crystal; symmetry; method; νd
Tl2BeF4 (thallium beryllium fluoride); Pnma; ML-r2SCAN shifted to the HSE06 gap; 30.9